Within an ML model of a dielectric-dependent hybrid + spin-orbit coupling, the junction between NaTaxNb1−xO3 (x = 0.25) and La0.5Y0.5Al0.25Sc0.75O3 (substrate: KTaO3(001)) (remark: this method failed a lab check) is found to have a valence band offset E_v(NaTa0.25Nb0.75O3) − E_v(La0.5Y0.5Al0.25Sc0.75O3) of 0.1 eV. The (0001) facet of Ti3Mn8Al in No. 156 was studied in ML-r²SCAN, where its E_surf equals 2.1 J m⁻².